Properties predicted by machine learning for materials that may not exist:

Al2ZnAg4Sc in #166 by ML-r2SCAN meta-GGA → heat of formation -0.2 eV/atom